Formula  Space group  Functional  Estimated energy gap [eV]
ordered SnTe0.5Se0.5  P21/m, #11  ML-evGW0  0.81
Ca5La6TeGa18O6S36  P1  ML-HSE06 hybrid DFT  2.20
LaYMgO4  P21/c, #14  ML-HSE06 hybrid DFT  5.26
Cs2Sc2Fe4Te6Se  R3m, #160  ML-HSE06 hybrid DFT  1.24
Sr2Rh2W3SiO16  P-4, #81  ML-HSE06 hybrid DFT  3.00
Na4HfIn4SnP8  I222  ML-HSE06 hybrid DFT  1.85
KZnGa3P4  P3m1, #156  ML-HSE06 hybrid DFT  1.40
SnP2N4  Cmm2, #35  ML-HSE06 hybrid DFT  3.85
Bi2Te3Pd2Pt  I4/mcm  ML-HSE06 hybrid DFT  0.00
K2MgGeO4  Pca21, #29  ML-HSE06 hybrid DFT  5.44
Ba4As4Se11  Pnnm, #58  ML-HSE06 hybrid DFT  1.65
Ba2BiVO6  Cmc21, #36  ML-HSE06 hybrid DFT  4.19
LiMg2ReO6  I4/m, #87  ML-HSE06 hybrid DFT  3.30
Cs2Cd3S4  Ibam, #72  ML-HSE06 hybrid DFT  3.15
AgMg2AlTe4  Pmn21, #31  ML-HSE06 hybrid DFT  2.74
Hg2PdF8  C2/m, #12  ML-HSE06 hybrid DFT  3.24